Machine-learning estimates for materials that may not exist (not first-principles results).

formula  space group  method  absorptive part of the interband relative permittivity at 3 eV
P3 Si3 Ti28  C222, orthorhombic  ML-r2SCAN  16.1